{"compound": "Mg7SiBe5", "space_group": "Cmcm, No. 63", "system": "neutral Vac_Mg, Mg-rich", "method": "ML-DFT-r2SCAN", "E_f (unrelaxed) [eV]": 1.1}
{"compound": "MgB9As", "space_group": "R-3m", "system": "neutral B vacancy, B-rich", "method": "ML-DFT-r2SCAN", "E_f (unrelaxed) [eV]": 4.7}
{"compound": "SeIr3", "space_group": "Pm-3m, No. 221", "system": "neutral Vac_Se, Se-rich", "method": "ML-DFT-r2SCAN", "E_f (unrelaxed) [eV]": 1.7}
{"compound": "Ru7AlSb8", "space_group": "P-1", "system": "neutral Sb vacancy, Sb-rich", "method": "ML-DFT-r2SCAN", "E_f (unrelaxed) [eV]": 3.7}
{"compound": "WGe2Ni4", "space_group": "Immm, No. 71", "system": "neutral Vac_W, W-rich", "method": "ML-DFT-r2SCAN", "E_f (unrelaxed) [eV]": 0.9}
{"compound": "Hf2NbSe6", "space_group": "C2/m", "system": "neutral Hf vacancy, Hf-rich", "method": "ML-r²SCAN+rVV10", "E_f (unrelaxed) [eV]": 6}
{"compound": "HoMo2Ge2", "space_group": "I4/mmm", "system": "neutral Mo vacancy, Mo-rich", "method": "ML-DFT-r2SCAN", "E_f (unrelaxed) [eV]": 1.5}
{"compound": "MoSeS", "space_group": "P-6m2", "system": "neutral S vacancy, S-rich", "method": "ML-r²SCAN+rVV10", "E_f (unrelaxed) [eV]": 3.5}
{"compound": "Hf2O", "space_group": "P-3m1, No. 164", "system": "neutral Vac_Hf, Hf-rich", "method": "ML-DFT-r2SCAN", "E_f (unrelaxed) [eV]": 3.4}
{"compound": "Ga3YO6", "space_group": "C2/c, No. 15", "system": "neutral Vac_O, O-rich", "method": "ML-DFT-r2SCAN", "E_f (unrelaxed) [eV]": 5}
{"compound": "Fe2CdSiTe4", "space_group": "I-42m", "system": "neutral Si vacancy, Si-rich", "method": "ML-r²SCAN+rVV10", "E_f (unrelaxed) [eV]": 1.7}
{"compound": "VO", "space_group": "P-62m, No. 189", "system": "neutral Va_O, O-rich", "method": "ML-DFT-r2SCAN", "E_f (unrelaxed) [eV]": 6}
{"compound": "SnPd2Cu", "space_group": "Fm-3m, No. 225", "system": "neutral Vac_Cu, Cu-rich", "method": "ML-DFT-r2SCAN", "E_f (unrelaxed) [eV]": 0.6}
{"compound": "TiPb15O17", "space_group": "I4mm, No. 107", "system": "neutral Vac_O, O-rich", "method": "ML-DFT-r2SCAN", "E_f (unrelaxed) [eV]": 3.7}
{"compound": "Zn16V7Tb6", "space_group": "Fm-3m, No. 225", "system": "neutral Va_Tb, Tb-rich", "method": "ML-DFT-r2SCAN", "E_f (unrelaxed) [eV]": 3.2}
{"compound": "Zn2TiMg", "space_group": "P4/mmm, No. 123", "system": "neutral Vac_Ti, Ti-rich", "method": "ML-DFT-r2SCAN", "E_f (unrelaxed) [eV]": 2.2}
{"compound": "ordered Al1.5Ga1.5BiN4", "space_group": "P-43m, No. 215", "system": "neutral Vac_Bi, Bi-rich", "method": "ML-DFT-r2SCAN", "E_f (unrelaxed) [eV]": 4.2}
{"compound": "Ir4Mg8B", "space_group": "Fd-3m, No. 227", "system": "neutral Vac_B, B-rich", "method": "ML-DFT-r2SCAN", "E_f (unrelaxed) [eV]": 1.8}
{"compound": "Sn3Ta2Hf", "space_group": "Cmmm, No. 65", "system": "neutral Vac_Hf, Hf-rich", "method": "ML-DFT-r2SCAN", "E_f (unrelaxed) [eV]": 2.5}
{"compound": "ordered Hf0.5Zr1.5Sb", "space_group": "P-4m2, No. 115", "system": "neutral Vac_Zr, Zr-rich", "method": "ML-DFT-r2SCAN", "E_f (unrelaxed) [eV]": 1.7}
{"compound": "NaBC4N4", "space_group": "P-43m, No. 215", "system": "neutral Vac_B, B-rich", "method": "ML-DFT-r2SCAN", "E_f (unrelaxed) [eV]": 11}
{"compound": "W4Cr2Co5", "space_group": "Ibam", "system": "neutral W vacancy, W-rich", "method": "ML-DFT-r2SCAN", "E_f (unrelaxed) [eV]": 2.8}
{"compound": "La10Al3Mo2Ir4Rh3", "space_group": "Pmmn", "system": "neutral Al vacancy, Al-rich", "method": "ML-DFT-r2SCAN", "E_f (unrelaxed) [eV]": 2.7}
{"compound": "L12 Ni3Si", "system": "neutral Vac_Ni, Ni-rich", "method": "ML-DFT-r2SCAN", "E_f (unrelaxed) [eV]": 1.6}